Machine-learning estimates, not calculations

a DyH2(110) [Fm-3m]/MgF2(100) [P4_2/mnm] stack was studied in estimated r2SCAN+rVV10 (remark: this method failed a lab check: work of separation), where its work of separation W_sep equals 0.73 J/m2.
Within estimated r2SCAN+rVV10, a Pt(100) [Fm-3m]/Zr5Si3(0001) [P6_3/mcm] stack is found to have a work of separation W_sep of 5.8 J/m2.
the Ti(0001)/Na2O(110) interface was studied in estimated r2SCAN+rVV10 (remark: this method failed a lab check: a work of adhesion's change between two substrates), where its work of separation W_sep equals 2.03 J/m2.
Within estimated r2SCAN+rVV10, the Os(0001)/ThO2(110) interface (remark: this method failed a lab check: a work of adhesion's change between two substrates) is found to have a work of separation W_sep of 1.11 J/m2.
Within estimated r2SCAN+rVV10, an InP(110) [F-43m]/Th3P4(110) [I-43d] stack is found to have a work of separation W_sep of 1.3 J/m2.
Within estimated r2SCAN+rVV10, I4/mcm Co2B(110) on Fm-3m Li2Se(111) (remark: this method failed a lab check: work of separation) is found to have a work of separation W_sep of 1.73 J/m2.
Within estimated r2SCAN+rVV10, P4/mmm FeNi(100) on Cmc21 Sr2Nb2O7(010) (remark: this method failed a lab check: work of separation) is found to have a work of separation W_sep of 1.34 J/m2.
a NiSb(10-10) [P6_3/mmc]/Nb5Si3(100) [I4/mcm] stack was studied in estimated r2SCAN+rVV10, where its work of separation W_sep equals 2.65 J/m2.
a NbO(100) [Pm-3m]/NbRh3(100) [Pm-3m] stack was studied in estimated r2SCAN+rVV10, where its work of separation W_sep equals 4.83 J/m2.
Fm-3m Co(110) on Cmcm ZrSi2(010) was studied in estimated r2SCAN+rVV10, where its work of separation W_sep equals 4.9 J/m2.
an InTe(111) [Fm-3m]/Mo2B(001) [I4/mcm] stack was studied in estimated r2SCAN+rVV10, where its work of separation W_sep equals 2.62 J/m2.
a Bi2O2Te(103) [I4/mmm]/BaTiO3(110) [P4mm] stack was studied in estimated r2SCAN+rVV10, where its work of separation W_sep equals 1.06 J/m2.
Within estimated r2SCAN+rVV10, a Ti2Se(110) [Pnnm]/Nb2Se(100) [C2/m] stack is found to have a work of separation W_sep of 2.54 J/m2.
Within estimated r2SCAN+rVV10, a HfRu(111) [Pm-3m]/Pd(100) [Fm-3m] stack is found to have a work of separation W_sep of 4.82 J/m2.
Within estimated r2SCAN+rVV10, Pnma CaZrO3(010) on P-42m AgIn5Se8(001) is found to have a work of separation W_sep of 0.72 J/m2.
Within estimated r2SCAN+rVV10, a Co2MnSi(110) [Fm-3m]/Na(110) [Im-3m] stack is found to have a work of separation W_sep of 1.4 J/m2.
Within estimated r2SCAN+rVV10, a Ga2Se3(010) [Cc]/RbCl(100) [Fm-3m] stack is found to have a work of separation W_sep of 0.27 J/m2.
an YAg(111) [Pm-3m]/CdSe(0001)A [P6_3mc] stack was studied in estimated r2SCAN+rVV10 (remark: this method failed a lab check: work of separation), where its work of separation W_sep equals 2.15 J/m2.
P6/mmm HfB2(10-11) on Pnma P2O5(100) was studied in estimated r2SCAN+rVV10 (remark: this method failed a lab check: work of separation), where its work of separation W_sep equals 0.66 J/m2.
Within estimated r2SCAN+rVV10, a RhSi(100) [P2_13]/BaNb4O6(001) [P4/mmm] stack is found to have a work of separation W_sep of 1.37 J/m2.
Within estimated r2SCAN+rVV10, a CaAg(001) [Cmcm]/SiS2(010) [Ibam] stack (remark: this method failed a lab check: work of separation) is found to have a work of separation W_sep of 0.4 J/m2.
Within estimated r2SCAN+rVV10, P42/mnm V8N(100) on P2/c ScNbO4(110) (remark: this method failed a lab check: work of separation) is found to have a work of separation W_sep of 2.21 J/m2.
Within estimated r2SCAN+rVV10, a GaF3(10-14) [R-3c]/Ba3MgNb2O9(11-20) [P-3m1] stack is found to have a work of separation W_sep of 1.95 J/m2.
a TaN(10-10) [P-62m]/RbHoS2(0001) [R-3m] stack was studied in estimated r2SCAN+rVV10 (remark: this method failed a lab check: work of separation), where its work of separation W_sep equals 0.43 J/m2.